Surrogate-model predictions

formula; theory; remark; result
Cmcm Pd3S(111) on an I4/mmm Ba3In2O6(001) substrate; ML-predicted r2SCAN+rVV10; this method failed a lab check: work of separation; work of interfacial separation 1.24 J/m2
P-62m SrP(10-10) on a P6_3/mmc BaAgP(11-20) substrate; ML-predicted r2SCAN+rVV10; -; work of interfacial separation 1.32 J/m2
P6/mmm magnesium diboride (0001) on a P4/mbm Mo3B2(100) substrate; ML-predicted r2SCAN+rVV10; -; work of interfacial separation 5.14 J/m2
Fm-3m copper(100) on a Pm-3n Nb3Pt(111) substrate; ML-predicted r2SCAN+rVV10; -; work of interfacial separation 3.53 J/m2
F-43m LiAlSi(100) on a P6_3mc indium nitride (11-20) substrate; ML-predicted r2SCAN+rVV10; -; work of interfacial separation 2.85 J/m2
P-3m1 Li2CeP2(0001) on a F-43m beryllium selenide (110) substrate; ML-predicted r2SCAN+rVV10; -; work of interfacial separation 0.4 J/m2
nickel monoaluminide (110)/TiSi-ended pentatitanium trisilicide (10−11) stack; ML-predicted r2SCAN+rVV10; this method has passed no lab check, and failed one on pairs that react; work of separation (WoS) 2.84 J/m2
Fm-3m silver(110) on a P6_3/mcm Hf5Al3N(10-11) substrate; ML-predicted r2SCAN+rVV10; -; work of interfacial separation 2.72 J/m2